Estimates for ideal, clean interfaces

hexagonal TaB2(0001) on top of orthorhombic Al4CO4(110)
functional: ML-r²SCAN+rVV10
remark: this method failed a lab check: work of separation
work of separation per unit area: 1.4 J m⁻²

cubic ScAl3(110) on top of tetragonal TiAl(101)
functional: ML-r²SCAN+rVV10
work of separation per unit area: 2.6 J m⁻²